Estimated by a model fitted to DFT

Calculations on fcc Pd(100) deposited on CsCl-type NdZn(111) with surrogate r2SCAN+rVV10 yield a work of separation of 4.08 J/m².

With surrogate r2SCAN+rVV10, we obtain for fcc Au(111) deposited on cubic GaP(111)A (remark: this method failed a lab check: work of separation) a work of separation of 1.8 J/m².

With surrogate r2SCAN+rVV10, we obtain for cubic SrTiO₃(100) deposited on fluorite-type HgF₂(100) a work of separation of 1.63 J/m².

Calculations on rutile RuO₂(100) deposited on orthorhombic Si₂N₂O(010) with surrogate r2SCAN+rVV10 (remark: this method failed a lab check: work of separation) yield a work of separation of 2.3 J/m².

With surrogate r2SCAN+rVV10, we obtain for L10 MnPt(001) deposited on β-BaCu₄S₃(010) (remark: this method failed a lab check: work of separation) a work of separation of 1.47 J/m².

Calculations on Amm2 La4O4Se3(100) on P42/mnm TiO2(100) with surrogate r2SCAN+rVV10 yield a work of separation of 0.38 J/m².

With surrogate r2SCAN+rVV10, we obtain for hexagonal Cd(101̄0) deposited on tetragonal ZnCN₂(100) (remark: this method failed a lab check: work of separation) a work of separation of 0.4 J/m².

With surrogate r2SCAN+rVV10, we obtain for Pnma Sr3GeO(100) on R-3c GaF3(10-14) a work of separation of 1.83 J/m².